Formula & Space group & System & Functional & Remark & Result \\
\hline
Lu₂RuCu₃Si₄ & P4̄m2 & - & ML-r2SCAN, quasi-harmonic to first order & - & r2SCAN-calculated average linear thermal expansivity at T = 300 K 10.7 10⁻⁶/K \\
Rb₂Li₃Tl₄V₃S₁₂ & P1̄ & - & ML-HSE06 hybrid DFT & - & optical permittivity ε_opt 5.06 \\
1L-PtTe₂/ZrTe₂ interface & - & - & ML-r2SCAN+rVV10 & - & rigid work of separation 0.26 J/m² \\
Sr₀.₅Ba₀.₅HfO₃/BaSnO₃ (substrate: BaHf₀.₇₅Ge₀.₂₅O₃(001)) & - & - & an ML model of a dielectric-dependent hybrid with spin–orbit coupling & this method failed a lab check & valence-band edge of Ba₀.₅Sr₀.₅HfO₃ above that of BaSnO₃ 0.05 eV \\
LaNaO₂ & P6₃/mmc & - & ML-r2SCAN meta-GGA & without LO-TO splitting & highest optical phonon frequency at Γ 485 cm-1 \\
HfTa₁₄Nb(010) slab & Cmmm & - & ML-BEEF-vdW, on RPBE's structures & - & H adsorption energy (BEEF-vdW) -0.90 eV \\
amorphous Si64N36 at 2.911 g/cm³ & - & - & ML-r2SCAN+rVV10 & a learned potential made the glass & modulus of elasticity in tension 197 GPa \\
ordered In₀.₂₅Al₀.₇₅As & P4̄3m & one aluminum and one indium atom with their lattice sites swapped, charge: 0 & ML-r2SCAN meta-GGA & - & formation energy of a close antisite pair -0.10 eV \\
ZrPb₃Se₈ & Immm & - & ML-r2SCAN+rVV10 & - & bulk modulus K 40.2 GPa \\
Mg₆CuAu₅(131) slab & Cmmm & - & ML-r2SCAN meta-GGA & - & work function 4.04 eV \\
BaO & P63/mmc & S on O's site & ML-HSE06 hybrid DFT & further charges may be stable & E(0/1-) - E_VBM 4.13 eV \\
La₄Sb₂Te(001) slab & I4̄2d & - & ML-RPBE & - & nitrogen adsorption energy calculated with the RPBE functional -2.40 eV \\
Ag2Al2Te3S & C2 & Te vacancy, in the growth that favours it most & ML-r2SCAN+rVV10 with HSE06 band edges & further charges may be stable & E_form (EF at midgap) 2.32 eV \\
LaAuGe & P63/mmc & La migration by the vacancy mechanism, path: the easiest & ML-r2SCAN+rVV10 on a learned potential's paths & - & diffusion barrier 2.42 eV \\
tetragonal ZrS(001)/orthorhombic LaOS(110) junction & - & - & ML-r2SCAN+rVV10 & this method failed a lab check & work of interfacial separation 0.57 J/m² \\
BCoO3 & P63mc & (11-20) surface, from the bulk band edges & ML-r2SCAN meta-GGA & - & valence band maximum below the vacuum level 7.31 eV \\